{"formula": "Ti5Si3(10-10) (P63/mcm)/SiC2N4(110) (Pn-3m) interface", "xc": "ML-r²SCAN+rVV10 with HSE06 band edges", "remark": "this method failed a lab check", "electron Schottky barrier [eV]": 2.64}
{"formula": "MoSi2(101) (I4/mmm)/Al6Ge5(10-11) (R-3c) interface", "xc": "ML-r²SCAN+rVV10 with HSE06 band edges", "remark": "this method failed a lab check", "electron Schottky barrier [eV]": 0.51}
{"formula": "Fm-3m Al(100) on R-3 ZnPdF6(01-12)", "xc": "ML-r²SCAN+rVV10 with HSE06 band edges", "remark": "this method failed a lab check", "electron Schottky barrier [eV]": 0.71}
{"formula": "NiSi2(111) (Fm-3m)/SiO2(001) (P41212) interface", "xc": "ML-r²SCAN+rVV10 with HSE06 band edges", "remark": "this method failed a lab check", "electron Schottky barrier [eV]": 3.45}
{"formula": "Ag(100) (Fm-3m)/SrZn2P2(0001) (P-3m1) interface", "xc": "ML-r²SCAN+rVV10 with HSE06 band edges", "remark": "this method failed a lab check", "electron Schottky barrier [eV]": 0.76}
{"formula": "Ti6O(0001) (P-31c)/CdS(100) (F-43m) interface", "xc": "ML-r²SCAN+rVV10 with HSE06 band edges", "remark": "this method failed a lab check", "electron Schottky barrier [eV]": 0.32}
{"formula": "HfSi(001) (Pnma)/RuP2(101) (Pnnm) interface", "xc": "ML-r²SCAN+rVV10 with HSE06 band edges", "remark": "this method failed a lab check", "electron Schottky barrier [eV]": 0.40}
{"formula": "PrMg(110) (Pm-3m)/SrTiN2(001) (P4/nmm) interface", "xc": "ML-r²SCAN+rVV10 with HSE06 band edges", "remark": "this method failed a lab check; 4f levels left out", "electron Schottky barrier [eV]": 0.02}
{"formula": "Pm-3m ScPt3(110) on Fm-3m KCl(100), fit 2", "xc": "ML-r²SCAN+rVV10 with HSE06 band edges", "remark": "this method failed a lab check", "electron Schottky barrier [eV]": 2.25}
{"formula": "P63/mmc Ti3Al(10-10) on Fd-3m Si(100)", "xc": "ML-r²SCAN+rVV10 with HSE06 band edges", "remark": "this method failed a lab check", "electron Schottky barrier [eV]": 0.46}
{"formula": "ZrC(100) (Fm-3m)/LaAsTe(101) (Pnma) interface", "xc": "ML-r²SCAN+rVV10 with HSE06 band edges", "remark": "this method failed a lab check", "electron Schottky barrier [eV]": 0.22}
{"formula": "PtSe2(0001) (P-3m1)/GaP(110) (F-43m) interface, coincidence cell 3", "xc": "ML-r²SCAN+rVV10 with HSE06 band edges", "remark": "this method failed a lab check", "electron Schottky barrier [eV]": 1.32}
{"formula": "ZrTe3(001) (P21/m)/BeTe(110) (F-43m) interface", "xc": "ML-r²SCAN+rVV10 with HSE06 band edges", "remark": "this method failed a lab check", "electron Schottky barrier [eV]": 1.95}
{"formula": "Cu3Sn(021) (Pmmn)/Ba3V2O8(0001) (R-3m) interface", "xc": "ML-r²SCAN+rVV10 with HSE06 band edges", "remark": "this method failed a lab check", "electron Schottky barrier [eV]": 2.03}
{"formula": "I41md NbP(001) on Fd-3m C(100)", "xc": "ML-r²SCAN+rVV10 with HSE06 band edges", "remark": "this method failed a lab check", "electron Schottky barrier [eV]": 4.32}
{"formula": "ZrGe(001) (Pnma)/PdSe2(001) (Pbca) interface", "xc": "ML-r²SCAN+rVV10 with HSE06 band edges", "remark": "this method failed a lab check", "electron Schottky barrier [eV]": 0.30}
{"formula": "As(0001) (R-3m)/CaHCl(001) (P4/nmm) interface", "xc": "ML-r²SCAN+rVV10 with HSE06 band edges", "remark": "this method failed a lab check", "electron Schottky barrier [eV]": 2.22}
{"formula": "C(0001) (P63/mmc)/Y2O3(110) (Ia-3) interface", "xc": "ML-r²SCAN+rVV10 with HSE06 band edges", "remark": "this method failed a lab check", "electron Schottky barrier [eV]": 4.09}
{"formula": "HoMg(110) (Pm-3m)/Sb2AsS2(20-1) (C2/m) interface", "xc": "ML-r²SCAN+rVV10 with HSE06 band edges", "remark": "this method failed a lab check; 4f levels left out", "electron Schottky barrier [eV]": 0.26}
{"formula": "P4/mmm TaRu(101) on F-43m CdS(110)", "xc": "ML-r²SCAN+rVV10 with HSE06 band edges", "remark": "this method failed a lab check", "electron Schottky barrier [eV]": -0.17}
{"formula": "TaB2(0001) (P6/mmm)/Mg3BN3(10-10) (P63/mmc) interface", "xc": "ML-r²SCAN+rVV10 with HSE06 band edges", "remark": "this method failed a lab check", "electron Schottky barrier [eV]": 0.84}
{"formula": "Zr(0001) (P63/mmc)/ZnO(0001)A (P63mc) interface", "xc": "ML-r²SCAN+rVV10 with HSE06 band edges", "remark": "this method failed a lab check", "electron Schottky barrier [eV]": 0.17}
{"formula": "Au(100) (Fm-3m)/Mg2Sn(110) (Fm-3m) interface", "xc": "ML-r²SCAN+rVV10 with HSE06 band edges", "remark": "this method failed a lab check", "electron Schottky barrier [eV]": 0.10}
{"formula": "C2/m TaSb2(20-1) on Fd-3m Y2Ti2O7(100)", "xc": "ML-r²SCAN+rVV10 with HSE06 band edges", "remark": "this method failed a lab check", "electron Schottky barrier [eV]": 0.81}